# Neural-network predictions for materials that may not exist (not calculations)

When Cd<sub>2</sub>MnFeTe<sub>5</sub> [Cmc2<sub>1</sub>, orthorhombic] is calculated with ML-HSE06, the predicted energy gap is 0.04 eV.